Machine-learning estimates, not calculations

Within ML-estimated r2SCAN+rVV10, the cubic TmIn3 (110)/cubic MgS (100) interface (remark: this method failed a lab check: work of separation) is found to have a separation work of 0.68 J/m².

Within ML-estimated r2SCAN+rVV10, the hexagonal CdSe (11-20)/monoclinic LuTaO4 (010) interface is found to have a separation work of 0.48 J/m².

Within ML-estimated r2SCAN+rVV10, the tetragonal Ta2B (001)/cubic Co3O4 (100) interface (remark: this method failed a lab check: work of separation) is found to have a separation work of 5.57 J/m².

Within ML-estimated r2SCAN+rVV10, the cubic ZnTe (110)/orthorhombic PdSe2 (001) interface is found to have a separation work of 0.24 J/m².

Fd-3m ZnGa2O4(110) on Fddd Sc2Te3(001) was studied in ML-estimated r2SCAN+rVV10, where its separation work equals 1.19 J/m².

the cubic YPt2 (111)/cubic LiTl (111) interface was studied in ML-estimated r2SCAN+rVV10, where its separation work equals 2.08 J/m².

Within ML-estimated r2SCAN+rVV10, the hexagonal MgB2 (10-11)/rhombohedral Ga2O3 (0001) interface (remark: this method failed a lab check: work of separation) is found to have a separation work of 1.91 J/m².

Within ML-estimated r2SCAN+rVV10, the hexagonal Zr (10-11)/cubic NiSi2 (111) interface is found to have a separation work of 3.76 J/m².

Within ML-estimated r2SCAN+rVV10, Pm-3m RuAl(111) on Pnma SrV2O6(100) (remark: this method failed a lab check: work of separation) is found to have a separation work of 0.99 J/m².

the cubic V3Si (100)/tetragonal CaMoO4 (101) interface was studied in ML-estimated r2SCAN+rVV10 (remark: this method failed a lab check: work of separation), where its separation work equals 1.73 J/m².

Within ML-estimated r2SCAN+rVV10, the cubic NbN (100)/tetragonal TiAl (001) interface is found to have a separation work of 3.78 J/m².

Within ML-estimated r2SCAN+rVV10, the tetragonal Mo5Si3 (101)/rhombohedral Y2C (0001) interface is found to have a separation work of 2.91 J/m².